None of the values below was calculated or measured; each is a machine-learned estimate of what the named method would yield. Some random noise has been added.

ML-estimated r2SCAN relaxed work of adhesion for an interface holding boron at an areal density of 4.8 nm^-2 between Tl(0001) and W₂C(111) (ζ-Fe2N structure) (remark: not checked against measurements): 1.2 J/m2.
Note that the ML-estimated r2SCAN relaxed interfacial work of separation for an interface holding 8.2 atoms of fluorine per square nanometre between Ni(001) and LiF(110) (rock salt structure) (remark: not checked against measurements) is 0.6 J/m2.
The ML-estimated HSE06 functional places the E_b (positive = bound) for neutral defects for the Hf(Si)–Fe(Si) pair in zinc-blende SiGe (alloy with ordered site occupancy) at 0.2 eV.
The short answer is that the ML-estimated HSE06 incremental binding energy (separate cluster and interstitial minus the combined complex, all neutral) for ruthenium at an interstitial site bound to a complex of one vacancy and one P on adjoining lattice sites in diamond-cubic germanium is about 4.1 eV.
For a pair made of Sn at the Al position and F at the O position (Sn$_\text{Al}$–F$_\text{O}$) in alpha-Al$_2$O$_3$, the ML-estimated HSE06 binding energy E$_b$ (energy released on pairing) for neutral pair from neutral constituents is 0.6 eV.
The value we adopt for the ML-estimated HSE06 pairing energy (neutral pair from neutral constituents, positive if bound) of the Te_P–Cd_In complex in zinc-blende InP (F-43m, no. 216) is 1.49 eV.
In this work, the work of separation for the interface between CuAu(101) and MoB(112) (α-MoB structure) containing 9.1 atoms/nm² of magnesium (remark: this method has passed no lab check, and failed one on pairs that react) at the ML-estimated r2SCAN+rVV10 level is about 2.7 J/m2.
For a system consisting of the S_Ge substitutional defect at the interface that Ge(111) forms with TaPd₃ (remark: an idealized interface), the ML-estimated r2SCAN dopant segregation energy is about -2.2 eV.
At the ML-estimated r2SCAN level, the interfacial segregation energy for one germanium atom in place of a host Si atom in the interfacial region of HfRh₃/Si(111) (remark: an idealized interface) is 0.0 eV.
The pairing energy (neutral pair from neutral constituents, energy cost of separating the pair) obtained with ML-estimated HSE06 for H on P's site next to interstitial O in zinc-blende GaP (F-43m) is 2.7 eV.
